According to ML-r2SCAN meta-GGA, amorphous Si81Co19 oxynitride with 90% N (remark: a learned potential made the glass) has a zero-frequency dielectric constant of 9.5.

According to ML-r2SCAN meta-GGA, amorphous yttrium niobium aluminum silicon oxide (Nb/(Y+Nb+Al+Si) = 0.18, Al/(Y+Nb+Al+Si) = 0.11, Si/(Y+Nb+Al+Si) = 0.09) (remark: a learned potential made the glass) has a zero-frequency dielectric constant of 17.6.

According to ML-r2SCAN meta-GGA, amorphous titanium tantalum zinc oxide (Ta/(Ti+Ta+Zn) = 0.19, Zn/(Ti+Ta+Zn) = 0.14) (remark: a learned potential made the glass) has a zero-frequency dielectric constant of 26.7.

At the ML-r2SCAN meta-GGA level, a-LuAlON (40.7 at.% Lu, 5 at.% Al, 25.5 at.% O and 28.8 at.% N) (remark: a learned potential made the glass) shows a zero-frequency dielectric constant of 17.9.

According to ML-r2SCAN meta-GGA, amorphous Si53N29B11O7 at 2.405 g/cm³ (remark: a learned potential made the glass) has a zero-frequency dielectric constant of 11.9.

According to ML-r2SCAN meta-GGA, a-As-Ge-Te (26 at.% Ge and 22 at.% Te, balance As) (remark: a learned potential made the glass) has a zero-frequency dielectric constant of 20.7.

At the ML-r2SCAN meta-GGA level, amorphous indium hafnium silicon oxide (Hf/(In+Hf+Si) = 0.29, Si/(In+Hf+Si) = 0.2) (remark: a learned potential made the glass) shows a zero-frequency dielectric constant of 14.1.

At the ML-r2SCAN meta-GGA level, amorphous Hf39Zn33In28 oxide (remark: a learned potential made the glass) shows a zero-frequency dielectric constant of 17.1.

According to ML-r2SCAN meta-GGA, amorphous silicon boron tantalum oxide (B/(Si+B+Ta) = 0.26, Ta/(Si+B+Ta) = 0.04) (remark: a learned potential made the glass) has a zero-frequency dielectric constant of 3.90.

According to ML-r2SCAN meta-GGA, a-Hf–Sr–Zn–O (30.8 at.% Hf, 2.1 at.% Sr, 1.7 at.% Zn and 65.4 at.% O) (remark: a learned potential made the glass) has a zero-frequency dielectric constant of 18.5.

At the ML-r2SCAN meta-GGA level, amorphous tantalum lanthanum yttrium silicon oxide (La/(Ta+La+Y+Si) = 0.29, Y/(Ta+La+Y+Si) = 0.18, Si/(Ta+La+Y+Si) = 0.06) (remark: a learned potential made the glass) shows a zero-frequency dielectric constant of 19.4.

According to ML-r2SCAN meta-GGA, a-Se-C (26 at.% C, balance Se, 2.482 g/cc) (remark: a learned potential made the glass) has a zero-frequency dielectric constant of 9.3.